BaTi2O4 [P-1, no. 2], Cl-for-O substitution (Cl_O) by ML-r2SCAN+rVV10 with HSE06 band edges (remark: further charges may be stable) -> trap level Et − Ev (0/+) 1.06 eV
P-6m2 NbN(10-10)/C2/c SrGa4O7(100) Schottky contact by ML-r2SCAN+rVV10 with HSE06 band edges (remark: this method failed a lab check) -> n-type barrier height 1.53 eV